Estimates, from a fitted model

Columns: ML-estimated indentation hardness [GPa]; ML-estimated Debye temperature [K]; ML-estimated melting temperature [K]; ML-estimated formation enthalpy [eV/atom]
Ga13N2 | 3.7, 294, 577, -0.07
Ag2Se0.28S0.72 | 0.42, 157, 1105, -0.12
SbPt5 | 2.5, 191, 1474, -0.18
Tl6V6Si2Ge3O22 | 6.2, 315, 1379, -2.13
K6Zn4Pd6O19 | 3.9, 293, 1185, -1.15
CuS0.8O0.2 | 1.7, 273, 1047, -0.33
Ag3AsSe4 | 1.1, 159, 824, -0.11
CsGa2Ag5Se6 | 1.3, 162, 1097, -0.52
Fe0.66Co0.34As2 | 8.0, 472, 1267, -0.28
Lu12Fe4.3Pb0.7 (I4/mmm) | 3.7, 193, 1300, -0.23
Tl7PSb6 | 1.0, 130, 557, -0.01
La3Si2 | 3.8, 237, 1658, -0.74
ZrN0.273C0.637 | 24, 671, 3345, -1.38
MnSi2 | 12, 729, 1498, -0.28
LiLaO2 | 5.2, 406, 1942, -3.13
W3B4 | 30, 602, 2795, -0.40